A machine-learned model estimated all of the following values to approximate the stated functional; they are not calculations or measurements. Some random noise has been added.

Modelling H on Ge's site next to interstitial Au in diamond-cubic Ge (Fd-3m) with surrogate HSE06, one finds that the binding energy Eb (positive if bound) for neutral defects is about 3.05 eV.
Within the surrogate HSE06 approximation, the total complex binding energy (summed formation energies of the neutral constituents minus that of the neutral cluster) for the Sb3SeV cluster in germanium takes the value 6.7 eV.
Checked the surrogate HSE06 total complex binding energy (summed formation energies of the neutral constituents minus that of the neutral cluster) for a vacancy with one Bi and two As on neighbouring lattice sites in Ge and got 4.6 eV.
What does surrogate HSE06 give for the association energy (positive = bound) for neutral defects of an Au–Mn defect pair (Au_i–Mn_Ge) in germanium? 1.6 eV.
Property: E$_{b}$ (energy released on pairing) for neutral defects; system: a substitutional Zn impurity paired with a substitutional Mg impurity in germanium; surrogate HSE06 value: 0.7 eV.
Q: What is the surrogate HSE06 binding energy E_b (positive if bound) for neutral pair from neutral constituents for the (Bᵢ–Moᵢ) defect complex in diamond-cubic Ge? A: about 2.22 eV.
The surrogate HSE06 data give the binding energy of the complex (energy cost of separating the pair) for neutral defects for a vanadium atom occupying a Si lattice site complexed with a Ga atom occupying a Ge lattice site in zinc-blende SiGe (F4̄3m, ordered alloy structure) as about 0.7 eV.
